Estimates, from a fitted model

Columns: ML-estimated average atomic volume [Å³]; ML-estimated formation enthalpy [eV/atom]
PtTh$_2$ is 26.9 -0.87
K$_2$Li$_4$U$_{0.92}$Te$_{0.08}$O$_6$ is 13.67 -2.47
ThGe4Mo is 18.78 -0.43
Rb2UIr3Se6 is 25.1 -0.86
RbNpAgTe3 is 33.4 -0.96
ThB$_2$Rh$_3$ is 13.51 -0.75
UTi$_{10}$S$_2$Br$_4$Cl$_4$ is 20.4 -1.29
UCs$_2$Cl$_4$O$_4$ is 26.9 -2.15
U$_7$Rb$_6$S$_5$O$_{39}$ is 17.12 -2.59
Na$_{16}$CuU$_2$S$_8$F$_{10}$ is 17.28 -2.33
ThRu2Si2 is 17.07 -0.92
AuU$_2$As is 22.7 -0.65
UK$_2$Br$_4$O$_2$ (P2$_1$/c) is 29.0 -2.20
U$_2$KO$_4$F$_5$ is 16.35 -3.36
MoUN$_2$ is 12.04 -1.13
U$_5$Li$_2$SeO$_{19}$ (P2$_1$/c) is 14.84 -2.80